Estimated by a model fitted to DFT

At the estimated HSE level, the F_C–Co_i center in 4H-silicon carbide (P63mc) shows a complex binding energy for E_F at the CBM (energy released on pairing) of 2.32 eV.
According to ML-r²SCAN, As migration by the vacancy mechanism in HfO2 (P21/c) (monoclinic, on O's site, paired with a vacancy of O, charge -1) has a migration barrier of 3.23 eV.
At the ML-HSE level, the Ge_Hf–Na_Zr center in monoclinic HZO (Pc) (long-range-ordered alloy) shows a complex binding energy for neutral defects (energy released on pairing) of 0.89 eV.